Provenance: each value below was estimated by a machine-learned model emulating the named method, and none was calculated or measured. Some random noise has been added.

Modelling In on the Si sublattice at the interface that Si(001) forms with NiGe (remark: an idealized interface) with estimated r2SCAN, one finds that the dopant segregation energy (positive if the dopant prefers the semiconductor interior to every interface site) is about -1.4 eV.
We report the estimated r2SCAN energy of segregation (dopant at the optimal interface site minus dopant in the semiconductor) for N at an interstitial site at the interface of NiGe (MnP type) on Si(111) (remark: an idealized interface) as about -1.6 eV.
Turning to O at an interstitial site located at the SiGe(110)/V5Si3 boundary (remark: an idealized interface), the estimated r2SCAN segregation energy (minimum dopant energy over interface sites minus its energy within the semiconductor) amounts to -1.8 eV.
The table lists the estimated r2SCAN segregation energy (minimum dopant energy over interface sites minus its energy within the semiconductor) for an extra Hf atom between lattice sites at the boundary between Si(110) and a film of MoNi3 (relaxed from COD 1522820) (remark: an idealized interface) as -3.1 eV.
In estimated r2SCAN, the bulk-to-interface transfer energy (dopant energy at the best interface site minus that in the semiconductor) associated with a single C interstitial placed at the ScPt-on-Si(111) interface (remark: an idealized interface) is -1.4 eV.
For the solute segregation energy (energy with the dopant at its preferred interface site less that with it in the semiconductor) for LaSi2 on SiGe(001) with one vanadium atom in an interstitial position at the interface (remark: an idealized interface), the estimated r2SCAN value is -1.6 eV.
The estimated r2SCAN value of the best-site segregation energy for one N atom in an interstitial position at the interface of Ca5Ge3 on Ge(001) (remark: an idealized interface) is -4.0 eV.
Going by estimated r2SCAN, the segregation energy per atom (most stable interface position minus a position inside the semiconductor) for Sn on a host lattice site at the plane of contact between Pt2Si and Si(111) (remark: an idealized interface) should be about -0.29 eV.
Based on estimated r2SCAN, the dopant segregation energy (best interface site relative to the semiconductor interior, negative if the interface is preferred) for the Te_Si substitutional defect at the Si(001) face beneath a layer of amorphous Hf0.5Zr0.5O1.45N0.36 (remark: an idealized interface; a learned potential made the glass) is estimated at -0.99 eV.
The value we adopt for the estimated r2SCAN solute segregation energy (energy with the dopant at its preferred interface site less that with it in the semiconductor) of one Mo atom in an interstitial position at the buried interface of VIr-covered Si(111) (remark: an idealized interface) is -1.95 eV.
